{"compound": "Cr(110) on top of ilmenite-type ZnTiO3(0001)", "method": "ML-r²SCAN+rVV10", "remark": "this method failed a lab check", "W_sep [J m-2]": 1.5}
{"compound": "Ir(111) on C-ended MoC(0001) (tungsten carbide structure)", "method": "ML-r²SCAN+rVV10", "remark": "this method failed a lab check", "W_sep [J m-2]": 5.8}
{"compound": "Sn(100) on Al2SiO5(001) (andalusite structure)", "method": "ML-r²SCAN+rVV10", "remark": "this method failed a lab check", "W_sep [J m-2]": 0.5}
{"compound": "Cu(001) on top of β-YF3-type YF3(111)", "method": "ML-r²SCAN+rVV10", "remark": "this method failed a lab check", "W_sep [J m-2]": 0.6}
{"compound": "Cu3Au(111) on NbC(001) (rock salt structure)", "method": "ML-r²SCAN+rVV10", "remark": "this method failed a lab check", "W_sep [J m-2]": 2.2}
{"compound": "Ir(001) on top of N-ended ε-Fe2N-type Ta2N(11−21)", "method": "ML-r²SCAN+rVV10", "remark": "this method failed a lab check", "W_sep [J m-2]": 4.0}
{"compound": "Nb(110) on top of antifluorite-type Li2O(111)", "method": "ML-r²SCAN+rVV10", "remark": "this method failed a lab check", "W_sep [J m-2]": 0.7}
{"compound": "Cu(001) on top of SiO2(001) (α-cristobalite type)", "method": "ML-r²SCAN+rVV10", "remark": "this method failed a lab check", "W_sep [J m-2]": 1.7}
{"compound": "Os(0001) on top of rock salt-type KCl(110)", "method": "ML-r²SCAN+rVV10", "remark": "this method failed a lab check", "W_sep [J m-2]": 0.5}
{"compound": "Sb(0001) on top of MnP-type PtSi(210)", "method": "ML-r²SCAN+rVV10", "remark": "this method failed a lab check", "W_sep [J m-2]": 1.0}
{"compound": "Nb(110) on top of Ca-ended orthorhombic perovskite-type CaSnO3(010)", "method": "ML-r²SCAN+rVV10", "remark": "this method failed a lab check", "W_sep [J m-2]": 1.5}
{"compound": "Re(0001) on top of V-ended 211 MAX-type V2AlC(0001)", "method": "ML-r²SCAN+rVV10", "remark": "this method failed a lab check", "W_sep [J m-2]": 5.8}
{"compound": "CuPd(110) on top of rutile-type MgF2(110)", "method": "ML-r²SCAN+rVV10", "remark": "this method failed a lab check", "W_sep [J m-2]": 0.6}
{"compound": "Ir(111) on top of wurtzite-type GaN(11−20)", "method": "ML-r²SCAN+rVV10", "remark": "this method failed a lab check", "W_sep [J m-2]": 2.3}
{"compound": "Ta(110) on top of TaN-ended TaN(11−21) (ε-TaN type)", "method": "ML-r²SCAN+rVV10", "remark": "this method failed a lab check", "W_sep [J m-2]": 4.0}
{"compound": "CuPd(110) on top of N-ended TaN(11−21) (ε-TaN type)", "method": "ML-r²SCAN+rVV10", "remark": "this method failed a lab check", "W_sep [J m-2]": 2.8}
{"compound": "Ni(001) on TaSi2(0001) (C40 structure)", "method": "ML-r²SCAN+rVV10", "remark": "this method failed a lab check", "W_sep [J m-2]": 5.1}
{"compound": "Ag(111) on TaSi2(10−11) (C40 structure)", "method": "ML-r²SCAN+rVV10", "remark": "this method failed a lab check", "W_sep [J m-2]": 2.3}
{"compound": "CuZn(110) on top of tugarinovite-type MoO2(100)", "method": "ML-r²SCAN+rVV10", "remark": "this method failed a lab check", "W_sep [J m-2]": 1.3}
{"compound": "V(110) on LiGaO2(100) (β-NaFeO2 structure)", "method": "ML-r²SCAN+rVV10", "remark": "this method failed a lab check", "W_sep [J m-2]": 3.0}
{"compound": "CuZn(110) on top of scheelite-type CaWO4(001)", "method": "ML-r²SCAN+rVV10", "remark": "this method failed a lab check", "W_sep [J m-2]": 0.4}
{"compound": "Sn(100) on top of anti-anatase-type Mo2N(001)", "method": "ML-r²SCAN+rVV10", "remark": "this method failed a lab check", "W_sep [J m-2]": 2.1}
{"compound": "Cr(110) on top of C-ended tungsten carbide-type WC(0001)", "method": "ML-r²SCAN+rVV10", "remark": "this method failed a lab check", "W_sep [J m-2]": 6.6}
{"compound": "RuAl(110) on top of rock salt-type TiC(110)", "method": "ML-r²SCAN+rVV10", "remark": "this method failed a lab check", "W_sep [J m-2]": 4.6}